These calculated values have been blurred a little, so none is exact.

The predicted partition energy (inside Al0.25Ga0.75N less inside GaN) for substitutional Mg on the Al or Ga site at the Al0.25Ga0.75N/GaN(0001) heterointerface (2.85 x 10^14 cm^-2), using approximate HSE06, is 0.06 eV.
The entry for the InAs(100)–ZrSi interface (remark: this method failed a lab check: a barrier's change between two contacts on one III–V crystal; this method failed a lab check: a barrier's change between two nitrides or other such compounds on Si or Ge) records the approximate r2SCAN with HSE06 band edges electron barrier as about -0.80 eV.
In this work, the migration barrier (within the (0 0 1) plane) for Mn migration by the interstitial mechanism in InGaAs2 (P-4m2, ordered zinc-blende, charge +2, unpaired electrons: 5) at the approximate HSE06 level is 0.74 eV.
Q: What is the approximate r2SCAN metastable transition level above valence band (+4/+3) for the F-N pair (F_O–N_O) in anatase (TiO2)? A: about 1.8 eV.
For Sb in the Al matrix (T = 400 K), the segregation energy at the deepest site expected from approximate r2SCAN is about -1.0 eV.
Evaluating the binding energy (positive if they attract) (Fermi level at the conduction band's bottom) for the F-vacancy pair (F_O–V_Sn) in α-SnO with approximate HSE06 gives about 0.67 eV.
Approximate r2SCAN with HSE06 band edges predicts the electron barrier for Re on 3C-SiC(110) (remark: this method failed its lab check) to be about 0.5 eV.
